# Output of a DFT surrogate for possibly hypothetical materials

[ML-r2SCAN] tetragonal Ca₂PdPt₄Si₃ (No. 115): C_abs/V of a small sphere in water (700–1350 nm) = 5.80 μm²/μm³
[ML-r2SCAN] tetragonal Sc₄Ti₈Ir₉Rh₂₇ (No. 123): C_abs/V of a small sphere in water (700–1350 nm) = 3.40 μm²/μm³
[ML-r2SCAN] Zn15Ga (P-6m2): C_abs/V of a small sphere in water (700–1350 nm) = 2.92 μm²/μm³
[ML-r2SCAN] YAg3Au12 (P4/mmm): C_abs/V of a small sphere in water (700–1350 nm) = 2.15 μm²/μm³
[ML-r2SCAN] monoclinic Mg₂RuLa₆ (No. 12): C_abs/V of a small sphere in water (700–1350 nm) = 4.67 μm²/μm³
[ML-r2SCAN] monoclinic SrMg₂Ni₄Ga₂ (No. 12): C_abs/V of a small sphere in water (700–1350 nm) = 5.59 μm²/μm³
[ML-r2SCAN] orthorhombic Ti₂NbC₂ (No. 25): C_abs/V of a small sphere in water (700–1350 nm) = 5.32 μm²/μm³
[ML-r2SCAN] orthorhombic V₂CoPtAl (No. 44): C_abs/V of a small sphere in water (700–1350 nm) = 3.74 μm²/μm³
[ML-r2SCAN] CrNi12Al3 (P4/mmm): C_abs/V of a small sphere in water (700–1350 nm) = 2.75 μm²/μm³
[ML-r2SCAN] trigonal Pt₃Cu₂Zn (No. 164): C_abs/V of a small sphere in water (700–1350 nm) = 4.73 μm²/μm³
[ML-r2SCAN] cubic CeLaZnGe (No. 216): C_abs/V of a small sphere in water (700–1350 nm) = 5.00 μm²/μm³
[ML-r2SCAN] hexagonal Hf₂Sn (No. 194): C_abs/V of a small sphere in water (700–1350 nm) = 4.55 μm²/μm³